Estimates for ideal, clean interfaces

F-43m InSb(110) on R-3c LaAlO3(11-20) by estimated r2SCAN+rVV10 => work of separation W$_{sep}$ 0.65 J/m2
rhombohedral Ni$_{3}$C(11$\bar{2}$3) covered by cubic Nb$_{3}$Ge(100) by estimated r2SCAN+rVV10 => work of separation W$_{sep}$ 4.33 J/m2
cubic Au(111) covered by rhombohedral Bi$_{3}$Se$_{4}$(0001) by estimated r2SCAN+rVV10 => work of separation W$_{sep}$ 0.74 J/m2
P42/mnm RuO2(110) on C2/c Lu2SiO5(10-1) by estimated r2SCAN+rVV10 (remark: this method failed a lab check: work of separation) => work of separation W$_{sep}$ 1.32 J/m2